A machine-learned model estimated all of the following values to approximate the stated functional; they are not calculations or measurements. Some random noise has been added.

In the surrogate r2SCAN+rVV10 description of an interface holding 1.0e15 atoms/cm² of H between W (110) and Ta2B (101) (CuAl2 type) (remark: this method has passed no lab check, and failed one on pairs that react), the relaxed adhesion energy (work per area to split the interface, minimized over which surface keeps the impurity) is about 3.7 J m⁻².
What does surrogate r2SCAN+rVV10 give for the interfacial work of separation (both surfaces relaxed, impurity retained by the one that binds it more strongly) of In (101) bonded to Sr-terminated SrMoO3 (001) (cubic perovskite type) with 2.5e14 atoms/cm² of B in between (remark: this method has passed no lab check, and failed one on pairs that react)? 0.88 J m⁻².
The value we adopt for the surrogate r2SCAN work of adhesion (energy per area to part the interface into relaxed surfaces, leaving the impurity where the energy is lower) of Ru (0001) on SnO2 (110) (rutile type) with H at an areal density of 7.8 nm^-2 trapped beneath the film (remark: not checked against measurements) is 0.89 J m⁻².
The work of adhesion (energy per area to part the interface into relaxed surfaces, leaving the impurity where the energy is lower) obtained with surrogate r2SCAN+rVV10 for Pt (001) bonded to La2SiO5 (100) (X1 oxyorthosilicate type) with 12.4 atoms/nm² of F in between (remark: this method failed a lab check: a work of adhesion's change between two substrates) is 1.4 J m⁻².
